Values estimated by a neural network for real and hypothetical materials:

Q: What does ML-r2SCAN meta-GGA give for Tl₃Nd₂KF₁₂ in P3̄m1 (temperature: 300)?
A: The direction-averaged phonon thermal conductivity of the isotopically pure crystal at room temperature from the Boltzmann transport equation with r2SCAN is 0.79 W m⁻¹ K⁻¹.